Estimates, from a fitted model

The ML-estimated a-axis length of tetragonal PrIrSb [I41md] is on the order of 5.93 Å.